Surrogate-model predictions

1. fcc Al(111) grown on C15 YNi2(110): ML-predicted r²SCAN+rVV10 work of separation 3.65 J/m²
2. film of Pb(001) on TiB(101): ML-predicted r²SCAN+rVV10 (remark: this method has passed no lab check, and failed one on pairs that react) work of separation 1.82 J/m²
3. orthorhombic PbBr2(001) grown on tetragonal TlSe(100): ML-predicted r²SCAN+rVV10 work of separation 0.33 J/m²
4. Fd-3m ZrMo2(100) on P4/mmm MnIr(112): ML-predicted r²SCAN+rVV10 work of separation 4.68 J/m²